Estimated by a model fitted to DFT

We ran ML-predicted HSE on the Sc-N pair (Sc_C–N_C) in 4H-SiC (remark: shallow levels aren't counted) and found that its transition level above valence band (+3/+2) is 0.09 eV.
We ran estimated HSE on the Ti-As pair (Ti_Ga–As_O) in β-Ga2O3 (remark: shallow levels aren't counted) and found that its transition level above valence band (+4/+2) is 1.36 eV.
We ran surrogate HSE on the O-Lu pair (O_i–Lu_Hf) in monoclinic HfO2 in P2_1/c (remark: shallow levels aren't counted) and found that its transition level above valence band (-1/-3) is 2.7 eV.
When Si on Zr's site next to interstitial N in monoclinic ZrO2 in P21/c is calculated with ML-predicted HSE (remark: shallow levels aren't counted), the transition level above valence band (-2/-3) is 5.21 eV.
We ran surrogate HSE on the O-Be pair (O_i–Be_In) in bixbyite In2O3 in Ia-3 (remark: shallow levels aren't counted) and found that its transition level above valence band (+1/0) is 1.37 eV.
We ran ML-HSE on Ge on W's site next to Zn on W's site in 2H-WSe2 in P63/mmc (remark: shallow levels aren't counted) and found that its transition level above valence band (-1/-2) is 0.58 eV.
We ran ML-estimated HSE on the Cu-Be pair (Cu_Hf–Be_Hf) in ZrHfO4 in Pc (alloy in an ordered configuration) (remark: shallow levels aren't counted) and found that its transition level above valence band (-3/-4) is 2.28 eV.
We ran ML-estimated HSE on the C-Ga pair (C_i–Ga_Si) in zincblende SiGe in F-43m (alloy in an ordered configuration) (remark: shallow levels aren't counted) and found that its transition level above valence band (0/-1) is 0.5 eV.
When interstitial Fe next to interstitial Si in diamond cubic Si in Fd-3m is calculated with ML-estimated HSE (remark: shallow levels aren't counted), the transition level above valence band (+1/0) is 0.44 eV.
We ran surrogate HSE on the S-Ge pair (S_N–Ge_Si) in beta-Si3N4 in P6_3/m (remark: shallow levels aren't counted) and found that its transition level above valence band (-1/-3) is 5.56 eV.
We ran surrogate HSE on the Sc-P pair (Sc_Ga–P_Ga) in ZnGaInO4 in P2/m (alloy in an ordered configuration) (remark: shallow levels aren't counted) and found that its transition level above valence band (+2/0) is 2.89 eV.
When the Te-Mg pair (Te_O–Mg_Al) in theta-Al2O3 in C2/m is calculated with ML-HSE (remark: shallow levels aren't counted), the transition level above valence band (+5/+3) is 0.38 eV.